## H28C27S4O6 [C2]
ML-DFT-r2SCAN results
bulk modulus K: 10.0 GPa

## BaMoO3(100) [Pm-3m]/BN(110) [F-43m] stack
ML-r2SCAN+rVV10 results
remark: this method failed a lab check
work of interfacial separation: 1.23 J/m^2